Surrogate-model predictions

Compound & Space group & System & Functional & Result \\
\hline
monoclinic ZrO2 & - & Nb substituting for Zr beside Nb on the Zr site & ML-estimated HSE06 & fixed-charge binding energy for Nb_Zr(-1) + Nb_Zr(-1) → Nb_Zr–Nb_Zr(-2) -0.1 eV \\
zinc-blende GaAs & - & 1NN complex of the F_i defect with a single N interstitial & estimated HSE06 & binding energy for all-neutral constituents 1.28 eV \\
HfZrO4 & Pc & nearest-neighbor pair of W at a Hf site and a Ge atom occupying a Hf site, an ordered alloy & ML-predicted HSE06 & binding energy at E_F = the conduction band's bottom -0.81 eV \\
HfSiO4 & I41/amd & Cl_i-Cu_i complex & estimated HSE06 & binding energy of the pair in charge state +3 -0.49 eV \\
3C-SiC & F-43m & Pt in place of one C atom next to Se in place of one C atom & ML-predicted HSE06 & energy gain upon Pt_C(-2) + Se_C(+2) → Pt_C–Se_C(0) 1.47 eV \\
CaF2 & Fm-3m & Sr on Ca's site next to interstitial O & estimated HSE06 & charge-conserving binding energy for Sr_Ca(0) + O_i(-1) → Sr_Ca–O_i(-1) 0.31 eV \\
diamond & - & Bi on C's site next to O on C's site & ML-estimated HSE06 & binding energy of the neutral pair 5.08 eV \\
InGaZnO4 & P2/m & 1NN complex of As occupying one Zn site with substitutional Al on the Zn site, an ordered alloy & ML-estimated HSE06 & binding energy (positive if they attract) (Fermi level at the valence band's top) -0.94 eV \\
diamond cubic Si & Fd-3m & Be_Si-Cr_i pair & ML-estimated HSE06 & reaction energy gain for Be_Si(-2) + Cr_i(+1) → Be_Si–Cr_i(-1) 1.13 eV \\
wurtzite GaN & - & W_Ga substitution beside oxygen on the nitrogen site & ML-predicted HSE06 & charge-conserving binding energy for O_N(+1) + W_Ga(0) → O_N–W_Ga(+1) 0.37 eV \\
zinc-blende GaP & F-43m & Si_Ga-Fe_i complex & ML-estimated HSE06 & binding energy for Si_Ga(+1) + Fe_i(0) → Si_Ga–Fe_i(+1) 0.08 eV \\
cubic Y2O3 & Ia-3 & In_Y substitutional defect and the C-on-O substitution on neighbouring sites & ML-estimated HSE06 & stabilization energy of the pair in C_O(0) + In_Y(0) → C_O–In_Y(0) 0.93 eV \\
low quartz (SiO2) & - & extra, interstitial fluorine atom beside a copper atom at an interstitial site & ML-HSE06 & pair binding energy (Cu_i(+1) + F_i(-1) → Cu_i–F_i(0)) 1.45 eV \\
zinc-blende ZnS & F-43m & 1NN complex of Na occupying one Zn site with the Cu_i defect & estimated HSE06 & stabilization energy of the pair in Na_Zn(-1) + Cu_i(+1) → Na_Zn–Cu_i(0) 0.77 eV \\
A-La2O3 & - & nearest-neighbour configuration of Ge on the La sublattice and a single N atom replacing O & ML-estimated HSE06 & binding energy in the neutral charge state 2.66 eV \\
bixbyite In2O3 & - & Ga_In-Li_i pair & ML-predicted HSE06 & binding energy of the +1 complex 0.21 eV \\
polar orthorhombic HfO2 & - & nearest-neighbour configuration of one Fe atom in an interstitial position and In on the Hf sublattice & ML-estimated HSE06 & charge-conserving binding energy for In_Hf(-1) + Fe_i(0) → In_Hf–Fe_i(-1) 0.2 eV \\
β-Ga2O3 & - & O vacancy beside a P_O substitution & surrogate HSE06 & fixed-charge binding energy for P_O(+3) + v_O(+2) → P_O–v_O(+5) -1.15 eV \\
h-BN & P63/mmc & complex formed by a lithium dopant on a boron site and a vanadium interstitial defect & estimated HSE & pair binding energy (energy cost of separating the pair) for neutral defects 6.64 eV \\
zinc-blende InP & - & As occupying one In site as a nearest neighbour of substitutional F on the P site & ML-estimated HSE06 & binding energy (positive if they attract) (between neutral defects) 1.53 eV \\
quartz-type GeO2 & - & Si-on-O substitution paired with a single Nb atom replacing Ge at nearest-neighbour distance & surrogate HSE06 & pair binding energy at total charge -1 2.26 eV \\
diamond-cubic Ge & Fd-3m & S on Ge's site next to vanadium (V, which isn't a vacancy) on Ge's site & ML-hybrid DFT (HSE06) & binding energy of the complex (S$_\text{Ge}$ (q = 0) + vanadium$_\text{Ge}$ (q = +1) ⇌ (S$_\text{Ge}$–vanadium$_\text{Ge}$) (q = +1), energy cost of separating the pair) 1.42 eV \\
In0.5Ga0.5As, with In and Ga in alternate (001) planes (the real alloy is mostly random) & - & Na_Ga substitution next to an extra, interstitial Ni atom & ML-estimated HSE06 & complex binding energy, Na_Ga(-1) + Ni_i(+1) → Na_Ga–Ni_i(0) 1.42 eV \\
2H-AlN & - & Li on the Al site paired with Mn in place of one Al atom & ML-predicted HSE06 & binding energy of the pair in charge state +2 0.47 eV \\